Li8AuSb2 [Ibam, no. 72] | ML-r2SCAN | energy of formation: -0.6 eV/atom
LaSc0.75Al0.25O3/NaSbO3 heterojunction, pseudomorphic on Sr0.5Pb0.5HfO3(001) | an ML model of a dielectric-dependent hybrid+SOC (remark: this method failed a lab check) | hole barrier from the first layer into the second: 0.4 eV
Si3As2Se3(010) [P2/c, no. 13] | ML-r2SCAN+rVV10 | ionization energy: 5.5 eV
single-layer α-In2Se3 (octahedral In down) on a Ta2Se electrode | ML-r2SCAN+rVV10 with HSE06 band edges (remark: this method failed a lab check) | electron barrier: -0.4 eV